Machine-learning estimates, not calculations

Compound; Functional; Remark; Work of separation [J/m²]
C40 NbGe₂(101̄0)/tetragonal PbTiO₃(100) junction; ML-predicted r²SCAN+rVV10; this method failed a lab check: work of separation; 1.84
rhombohedral Pt₂Te₃(0001)/hexagonal AuSn(101̄1) junction; ML-predicted r²SCAN+rVV10; -; 0.7